Cd1 In3 P7 Te3 Zn4 [R3m] (temperature: 300) was studied in ML-r2SCAN+rVV10, where its directionally averaged lattice thermal conductivity κ_l at 300 K for a monoisotopic composition (Peierls–Boltzmann equation, r2SCAN) equals 4 W m⁻¹ K⁻¹. Bi2 Cs4 Se2 Te3 Y4 [P2/m] (temp. 300 K) was studied in ML-r2SCAN+rVV10, where its isotopically pure lattice thermal conductivity equals 1.2 W m⁻¹ K⁻¹. Sb3 Sc1 Sr3 [P2₁/c] (temperature: 300) was studied in ML-r2SCAN+rVV10, where its directionally averaged lattice thermal conductivity κ_l at 300 K for a monoisotopic composition (Peierls–Boltzmann equation, r2SCAN) equals 1.0 W m⁻¹ K⁻¹. Within ML-r2SCAN+rVV10, CuIn2AsTe2 [I-4m2] (at 300 K) is found to have an isotopically pure lattice thermal conductivity of 9 W m⁻¹ K⁻¹. Li1 Mn1 O4 Sn1 [Pnma] (temp. 300 K) was studied in ML-r2SCAN+U, where its isotopically pure lattice thermal conductivity equals 4 W m⁻¹ K⁻¹. Within ML-r²SCAN, Mo1 O6 Y2 [Pmn2₁] (temp. 300 K) is found to have an isotopically pure lattice thermal conductivity of 2.4 W m⁻¹ K⁻¹. Within ML-r2SCAN+U, NaHfZn3AsO8 [R3m] (at 300 K) is found to have an isotopically pure lattice thermal conductivity of 4 W m⁻¹ K⁻¹. Within ML-r2SCAN+rVV10, Ba2Cr2Sn2Se9 [Cmmm] (temperature: 300) is found to have a directionally averaged lattice thermal conductivity κ_l at 300 K for a monoisotopic composition (Peierls–Boltzmann equation, r2SCAN) of 1.7 W m⁻¹ K⁻¹. Within ML-r2SCAN+U, MoO(SO4) [P-1] (at 300 K) is found to have an isotopically pure lattice thermal conductivity of 4 W m⁻¹ K⁻¹. Al1 C1 N1 Si1 [Pnma] was studied in ML-r²SCAN, where its directionally averaged lattice thermal conductivity κ_l at 300 K for a monoisotopic composition (Peierls–Boltzmann equation, r2SCAN) equals 191 W m⁻¹ K⁻¹. Within ML-r²SCAN, As1 P1 Si1 Zn1 [I2₁2₁2₁] is found to have a directionally averaged lattice thermal conductivity κ_l at 300 K for a monoisotopic composition (Peierls–Boltzmann equation, r2SCAN) of 21 W m⁻¹ K⁻¹. Within ML-r²SCAN, Sr3AcGaO6 [R-3c] (at 300 K) is found to have an isotopically pure lattice thermal conductivity of 2.7 W m⁻¹ K⁻¹.